Approximate values from a learned model (not calculations).

| Compound | Symmetry | Method | Hole polaron binding [meV] |
|---|---|---|---|
| Sb<sub>3</sub>O<sub>3</sub>(AsO<sub>4</sub>) | R3m, rhombohedral | ML-r2SCAN | 265 |
| RbCr<sub>5</sub>Se<sub>8</sub> | C2/m, monoclinic | ML-r²SCAN+rVV10 and r²SCAN | 16.3 |
| LiZrIrGe | F-43m, cubic | ML-r2SCAN | 17.3 |
| ThP<sub>2</sub>N<sub>4</sub> | C2, monoclinic | ML-r2SCAN | 112 |
| Na<sub>2</sub>CdSiS<sub>4</sub> | I-4, tetragonal | ML-r2SCAN | 90 |
| Cd<sub>2</sub>Ru(SN)<sub>6</sub> | P-31m, trigonal | ML-r2SCAN | 80 |
| Ga2Te3 | Imm2 | ML-r²SCAN+rVV10 and r²SCAN | 10.6 |
| Ba<sub>2</sub>MgO<sub>3</sub> | Immm, orthorhombic | ML-r2SCAN | 234 |
| Y<sub>2</sub>Er<sub>3</sub>Ta<sub>2</sub>B<sub>3</sub>Cl<sub>2</sub>O<sub>16</sub> | P-1, triclinic | ML-r2SCAN | 391 |
| Sm<sub>2</sub>O<sub>2</sub>Te | I4/mmm, tetragonal | ML-r2SCAN | 71 |
| LiRhSe2 | P-3m1 | ML-r2SCAN | 15.3 |
| Ba<sub>4</sub>SSe<sub>3</sub> | Pmmm, orthorhombic | ML-r²SCAN+rVV10 and r²SCAN | 69 |
| Ba<sub>2</sub>GeO<sub>3</sub>F<sub>2</sub> | R-3m, rhombohedral | ML-r2SCAN | 344 |
| BaLa<sub>2</sub>ZnO<sub>5</sub> | Pnma, orthorhombic | ML-r2SCAN | 218 |
| AgCuB<sub>2</sub>S<sub>4</sub> | I-42m, tetragonal | ML-r2SCAN | 25.2 |
| PbSbO<sub>2</sub>F | Cmcm, orthorhombic | ML-r2SCAN | 189 |
| Be<sub>3</sub>Fe<sub>3</sub>AgO<sub>3</sub>F<sub>10</sub> | P-1, triclinic | ML-r2SCAN | 385 |
| Cu<sub>4</sub>SnS<sub>10</sub> | R3m, rhombohedral | ML-r2SCAN | 8.6 |
| CaMgSc<sub>4</sub>O<sub>8</sub> | Fd-3m, cubic | ML-r2SCAN | 347 |
| TlNd<sub>2</sub>CuSe<sub>4</sub> | Cmcm, orthorhombic | ML-r2SCAN | 36 |
| InGa<sub>4</sub>N<sub>5</sub> | I-4, tetragonal | ML-r2SCAN | 90 |
| SbAs<sub>3</sub>Te<sub>6</sub> | P2<sub>1</sub>/m, monoclinic | ML-r²SCAN+rVV10 and r²SCAN | 8.2 |
| LuY<sub>3</sub>O<sub>6</sub> | C2/c, monoclinic | ML-r2SCAN | 354 |
| K<sub>3</sub>ScMo<sub>3</sub>O<sub>12</sub> | Pca2<sub>1</sub>, orthorhombic | ML-r2SCAN | 423 |
| Na(O<sub>2</sub>)F<sub>2</sub> | P-1, triclinic | ML-r²SCAN+rVV10 and r²SCAN | 288 |
| Li<sub>2</sub>Te | Fm-3m, cubic | ML-r2SCAN | 64 |
| MgIn<sub>2</sub>C<sub>2</sub> | Pnnm, orthorhombic | ML-r2SCAN | 36 |
| Ra<sub>4</sub>TeSe<sub>3</sub> | Pmmm, orthorhombic | ML-r²SCAN+rVV10 and r²SCAN | 56 |
| Al<sub>2</sub>Ga<sub>7</sub>Cu<sub>7</sub>Te<sub>10</sub>Se<sub>7</sub> | P-3, trigonal | ML-r2SCAN | 10.7 |
| Al<sub>4</sub>CdSb<sub>4</sub>PdSe<sub>2</sub> | Cmm2, orthorhombic | ML-r²SCAN+rVV10 and r²SCAN | 9.0 |
| Nd<sub>3</sub>Cu<sub>3</sub>Sb<sub>4</sub> | I-43d, cubic | ML-r2SCAN | 3.9 |
| BaNbAl<sub>3</sub>SbRhO<sub>12</sub> | C2/m, monoclinic | ML-r2SCAN | 301 |